| Compound | Method | Remark | Result |
|---|---|---|---|
| Ga0.3125Al0.6875P/In0.0625Al0.4375Ga0.5As0.5P0.5 heterojunction, pseudomorphic on GaAs(110) | ML-HSE06 with spin–orbit coupling | this method failed a lab check | valence band offset E_v(Al0.6875Ga0.3125P) − E_v(In0.0625Al0.4375Ga0.5As0.5P0.5) -0.31 eV |
| Ga0.75Al0.25As/Ga0.625In0.375As heterojunction, pseudomorphic on InP(110) | ML-HSE06 with spin–orbit coupling | this method failed a lab check | valence band offset E_v(Al0.25Ga0.75As) − E_v(In0.375Ga0.625As) -0.04 eV |
| Ge0.5Si0.5/Al0.125Ga0.875As0.5625Sb0.4375 heterojunction, pseudomorphic on GaAs(110) | ML-HSE06 with spin–orbit coupling | this method failed a lab check | valence band offset E_v(Si0.5Ge0.5) − E_v(Al0.125Ga0.875As0.5625Sb0.4375) -0.29 eV |
| In0.5Al0.25Ga0.25As/In0.375Ga0.625Sb on InP(001) | ML-HSE06 with spin–orbit coupling | this method failed a lab check | valence band offset E_v(In0.5Al0.25Ga0.25As) − E_v(In0.375Ga0.625Sb) -1.12 eV |
| Cd0.6875Zn0.3125S/Al0.125In0.875P heterojunction, pseudomorphic on GaAs(001) | ML-HSE06 with spin–orbit coupling | this method failed a lab check | valence band offset E_v(Zn0.3125Cd0.6875S) − E_v(In0.875Al0.125P) -1.00 eV |
| CdS0.625Te0.375/Zn0.5625Mg0.4375Te on GaSb(001) | ML-HSE06 with spin–orbit coupling | this method failed a lab check | valence band offset E_v(CdS0.625Te0.375) − E_v(Zn0.5625Mg0.4375Te) -0.22 eV |
| Mg0.875Hg0.125S/In0.625Al0.125Ga0.25P heterojunction, pseudomorphic on GaAs0.5625Sb0.4375(110) | ML-HSE06 with spin–orbit coupling | this method failed a lab check | valence band offset E_v(Hg0.125Mg0.875S) − E_v(In0.625Al0.125Ga0.25P) -1.50 eV |
| In0.5625Ga0.4375As/Hg0.25Cd0.625Mg0.125Se0.625Te0.375 on GaSb(110) | ML-HSE06 with spin–orbit coupling | this method failed a lab check | valence band offset E_v(In0.5625Ga0.4375As) − E_v(Hg0.25Cd0.625Mg0.125Se0.625Te0.375) 0.33 eV |
| Si0.5625Ge0.4375/AlAs on Si0.75Ge0.25(001) | ML-HSE06 with spin–orbit coupling | this method failed a lab check | valence band offset E_v(Si0.5625Ge0.4375) − E_v(AlAs) 0.57 eV |
| Ge0.875Sn0.125/Si0.59375Ge0.40625 on Ge(110) | ML-HSE06 with spin–orbit coupling | this method failed a lab check | valence band offset E_v(Ge0.875Sn0.125) − E_v(Si0.59375Ge0.40625) 0.63 eV |
| In0.1875Ga0.8125As0.8125P0.1875/Al0.375Ga0.625As0.3125P0.6875 heterojunction, pseudomorphic on GaAs0.875P0.125(001) | ML-HSE06 with spin–orbit coupling | this method failed a lab check | valence band offset E_v(In0.1875Ga0.8125As0.8125P0.1875) − E_v(Al0.375Ga0.625As0.3125P0.6875) 0.44 eV |
| In0.1875Ga0.8125As0.375P0.625/Al0.375Ga0.625As on In0.1875Ga0.8125As(001) | ML-HSE06 with spin–orbit coupling | this method failed a lab check | valence band offset E_v(In0.1875Ga0.8125As0.375P0.625) − E_v(Al0.375Ga0.625As) 0.01 eV |